formula; space group; theory; largest shear d [pC/N]
Mg2CdTe3; Cc; ML-r²SCAN+rVV10 and r²SCAN; 7
Cs8KYZr3Sb8; C2; ML-r2SCAN meta-GGA; 12
RaMn6TePdW6O33; P312; ML-r2SCAN meta-GGA; 5
Cu2HgGeS4; Pmn21; ML-r2SCAN meta-GGA; 10
SbGaRuO6; P312; ML-r²SCAN and HSE06; 1.3
Li3SbO4; Pmn21; ML-r2SCAN meta-GGA; 18
Ga2MnWN4; I-42m; ML-r²SCAN and HSE06; 6
MgZnCu4Ge2Te8; I-4; ML-r²SCAN+rVV10 and r²SCAN; 1.9